To the reader: each result here is what a machine-learned model estimates the named functional would give, not a calculation or measurement. Some random noise has been added.

If you need the dopant segregation energy (positive if the dopant prefers the semiconductor interior to every interface site) for a substitutional sulfur atom at an interface site in the Ni2Ge/Si(110) stack (remark: an idealized interface), estimated DFT (r2SCAN) gives -2.18 eV.
For reference, the estimated DFT (r2SCAN) minimum segregation energy (interface minus semiconductor interior, at the most favourable site) for a substitutional gallium atom at the junction of Sn and Ge(111) (remark: an idealized interface) is about -0.6 eV.
Based on estimated DFT (r2SCAN), the solute segregation energy (energy with the dopant at its preferred interface site less that with it in the semiconductor) for the Be_Si substitutional defect at the interface of Si(111) with an overlayer of Os (remark: an idealized interface) is estimated at -2.2 eV.
Within the estimated DFT (r2SCAN) approximation, the segregation energy (negative when the best interface site is more stable than a site inside the semiconductor) for an interface between NbNi3 and Si(111) containing the Cu_i defect (remark: an idealized interface) takes the value -1.33 eV.
The segregation energy per atom (most stable interface position minus a position inside the semiconductor) that estimated DFT (r2SCAN) assigns to a single beryllium atom replacing Si at the SiGe(001) face beneath a layer of Nb0.9Ti0.1O2.45 (remark: an idealized interface; a learned potential made the glass) is about -1.2 eV.
For a system consisting of substitutional nitrogen on the Si site at the boundary between Si(110) and a film of CuTe (relaxed from COD 1526237) (remark: an idealized interface), the estimated DFT (r2SCAN) segregation energy (dopant energy at the best interface site minus that inside the semiconductor) is -3.4 eV.
Here the bulk-to-interface transfer energy (dopant energy at the best interface site minus that in the semiconductor) for an interstitial hydrogen atom at the boundary between Si(001) and a film of Na (remark: an idealized interface) is given by estimated DFT (r2SCAN) as about -1.82 eV.
Estimated DFT (r2SCAN) interface segregation energy (lowest-energy interface site minus semiconductor bulk site) for boron at a site normally held by Si where Os meets SiGe(001) (remark: an idealized interface): -1.0 eV.
Checked the estimated DFT (r2SCAN) best-site segregation energy for Hf5Si3 on Ge(110) with the silver interstitial at the interface (remark: an idealized interface) and got -1.9 eV.
The estimated DFT (r2SCAN) number for the interfacial segregation energy of a single chlorine interstitial located at the Ge(110)/Ni2Si boundary (remark: an idealized interface) is -2.3 eV.
Turning to a substitutional tellurium atom at the interface that Ge(111) forms with Mo3Si (remark: an idealized interface), the estimated DFT (r2SCAN) segregation energy (dopant energy at the best interface site minus that inside the semiconductor) amounts to -2.67 eV.
The energy of segregation (dopant at the optimal interface site minus dopant in the semiconductor) obtained with estimated DFT (r2SCAN) for the Al_i defect in the interfacial region of RuO2 (rutile type)/SiGe(001) (remark: an idealized interface) is -4.60 eV.
With exchange and correlation described by estimated DFT (r2SCAN), the dopant segregation energy for zinc on the Ge sublattice at the junction of Nb (bcc) and Ge(001) (remark: an idealized interface) is about -0.9 eV.
